# ML estimates for materials that may not exist

[ML-r2SCAN+rVV10] CsAu(110) deposited on Bi2GeTe4(0001): interfacial dipole = -1.00 eV